At the ML-r²SCAN+D3 level, amorphous Sb33As14S36Te17 (remark: a learned potential made the glass) shows a formation energy of -0.1 eV/atom.
At the ML-r2SCAN meta-GGA level, amorphous Si55Y45 oxynitride with 29% N (remark: a learned potential made the glass) shows a formation energy of -2.7 eV/atom.
According to ML-r2SCAN meta-GGA, AlSiSrON glass (23.3 at.% Al, 14.7 at.% Si, 2.9 at.% Sr, 43.2 at.% O and 16 at.% N) (remark: a learned potential made the glass) has a formation energy of -2.5 eV/atom.
According to ML-r²SCAN+D3, amorphous S41Se59 (remark: a learned potential made the glass) has a formation energy of 0.1 eV/atom.